Machine-learning estimates, not calculations

TiNb$_{3}$O$_{6}$ (10-11) on TlCl (110) by surrogate r2SCAN+rVV10 → interface separation energy 0.92 J/m²
Pnma ZrPtGe(001) on R-3 Pd20Te7(11-20) by surrogate r2SCAN+rVV10 → interface separation energy 2.92 J/m²
V$_{3}$B$_{4}$ (110) on TaB$_{2}$ (10-12) by surrogate r2SCAN+rVV10 → interface separation energy 4.1 J/m²
V$_{3}$Ge (100) on Rh (111) by surrogate r2SCAN+rVV10 → interface separation energy 5.19 J/m²
V-ended V$_{3}$Si (111)–Ti (0001) interface by surrogate r2SCAN+rVV10 (remark: this method has passed no lab check, and failed one on pairs that react) → work of interfacial separation per unit area 4.44 J/m²
BaAgP (0001) on CeO$_{2}$ (111) by surrogate r2SCAN+rVV10 → interface separation energy 0.82 J/m²
Ni$_{3}$Si (100) on ZnCO$_{3}$ (10-14) by surrogate r2SCAN+rVV10 (remark: this method failed a lab check: work of separation) → interface separation energy 0.93 J/m²
Cu (110) on Ti (0001) by surrogate r2SCAN+rVV10 → interface separation energy 4.1 J/m²
Li$_{2}$O (111)–Cu (001) interface by surrogate r2SCAN+rVV10 (remark: this method failed a lab check: a work of adhesion's change between two substrates) → work of interfacial separation per unit area 0.66 J/m²
ZrC (100) on MgTe$_{2}$ (100) by surrogate r2SCAN+rVV10 (remark: this method failed a lab check: work of separation) → interface separation energy 0.65 J/m²
Cmcm InI(010) on Fm-3m PbSe(110) by surrogate r2SCAN+rVV10 → interface separation energy 0.44 J/m²
GeSb$_{2}$Te$_{4}$ (0001) on InN (0001)B by surrogate r2SCAN+rVV10 → interface separation energy 0.56 J/m²
FeNi$_{3}$ (111) on Ni$_{3}$Ge (100) by surrogate r2SCAN+rVV10 → interface separation energy 4.76 J/m²
Fm-3m HfB12(100) on Fd-3m TiW(100) [bcc (100)] by surrogate r2SCAN+rVV10 → interface separation energy 5.84 J/m²
Pbam Ti9Se2(010) on P213 RuSi(110) by surrogate r2SCAN+rVV10 (remark: this method failed a lab check: work of separation) → interface separation energy 3.01 J/m²
Ta$_{2}$Se (001) on WSi$_{2}$ (001) by surrogate r2SCAN+rVV10 → interface separation energy 1.01 J/m²
P6/mmm FeSn(20-21) on P63mc ZnO(10-10) by surrogate r2SCAN+rVV10 (remark: this method failed a lab check: work of separation) → interface separation energy 1.1 J/m²
OsO$_{2}$ (101)–Ru (0001) interface by surrogate r2SCAN+rVV10 (remark: this method has passed no lab check, and failed one on pairs that react) → work of interfacial separation per unit area 3.32 J/m²
MnSe (100) on Sr$_{4}$As$_{2}$O (001) by surrogate r2SCAN+rVV10 → interface separation energy 0.79 J/m²
I4/mcm CoSn2(100) on Cmcm CaAg(010) by surrogate r2SCAN+rVV10 → interface separation energy 1.94 J/m²
SnO$_{2}$ (110) on SnSe$_{2}$ (0001) by surrogate r2SCAN+rVV10 → interface separation energy 0.31 J/m²
IrGe (001) on Ti$_{2}$N (111) by surrogate r2SCAN+rVV10 → interface separation energy 3.8 J/m²
AlN (11-20) on BiTaO$_{4}$ (010) by surrogate r2SCAN+rVV10 → interface separation energy 1.79 J/m²
CoSn (10-10) on cubic TaN (100) by surrogate r2SCAN+rVV10 → interface separation energy 2.28 J/m²